Predictions of a model fitted to DFT for real and hypothetical materials (not first-principles results)

Q: What does ML-r2SCAN+rVV10 give for Ca₂CdZn₂O₅ [I4̄m2]?
A: The ρ_calc is 4.84 g/cm3.

Q: What does ML-DFT-r2SCAN give for Pd₁₂Ga₆Sn [R3̄]?
A: The ρ_calc is 10.5 g/cm3.

Q: What does ML-r2SCAN+rVV10 give for Np(CN₂)N [P4₂/m]?
A: The ρ_calc is 7.38 g/cm3.

Task: estimate the ML-DFT-r2SCAN result for IrPSe [P21/c].
Answer: ρ_calc 10.0 g/cm3

Task: estimate the ML-DFT-r2SCAN result for Ba₂Au₃As [P6̄2m].
Answer: ρ_calc 9.2 g/cm3

Q: What does ML-DFT-r2SCAN give for ZrBaCu [F4̄3m]?
A: The ρ_calc is 5.63 g/cm3.

Task: estimate the ML-DFT-r2SCAN result for PrNiCu₂ [R3m].
Answer: ρ_calc 7.78 g/cm3

Task: estimate the ML-DFT-r2SCAN result for Ba₂Zn₃Al [P6₃/mmc].
Answer: ρ_calc 5.31 g/cm3

Q: What does ML-r2SCAN+rVV10 give for NiAg₃Au₃Se₁₆ [Pmn2₁]?
A: The ρ_calc is 6.85 g/cm3.

Q: What does ML-DFT-r2SCAN give for CaPt3In9 [C2/m]?
A: The ρ_calc is 9.4 g/cm3.

Q: What does ML-r2SCAN+rVV10 give for TlIF [P2₁/c]?
A: The ρ_calc is 6.72 g/cm3.

Q: What does ML-r2SCAN+rVV10 give for InNiFeTaS4 [C2/m]?
A: The ρ_calc is 5.65 g/cm3.

Task: estimate the ML-DFT-r2SCAN result for Am₃P₂Se [Immm].
Answer: ρ_calc 8.97 g/cm3

Task: estimate the ML-HSEsol result for Mg₂₇TeSe₂₆ [F4̄3m].
Answer: ρ_calc 3.35 g/cm3

Task: estimate the ML-DFT-r2SCAN result for Mo₂Ni₉In [P4/mmm].
Answer: ρ_calc 9.7 g/cm3

Q: What does ML-r2SCAN+rVV10 give for CsKMoS₄ [P2₁/m]?
A: The ρ_calc is 3.13 g/cm3.